These calculated values have been blurred a little, so none is exact

ZnO, pair made of a Cu substitutional on Zn and an In substitutional on Zn by approximate DFT-HSE06 → binding energy E_b ((Cu(Zn)–In(Zn))^{+} formed from Cu(Zn)^{0} + In(Zn)^{+}, positive = bound) 0.4 eV
diamond cubic Si (Fd-3m), Pt on Si's site next to Se on Si's site by approximate DFT-HSE06 → ε(+/0) − E_v 1 eV
cubic BN, pair made of a Mg substitutional on B and a S substitutional on N by approximate DFT-HSE06 → binding energy E_b (neutral defects, positive = bound) 4.82 eV
In2O3 (Ia-3), Be hopping between interstitial positions, bixbyite, q=+2 by approximate DFT-r2SCAN → ΔE_m for 3D migration 1.8 eV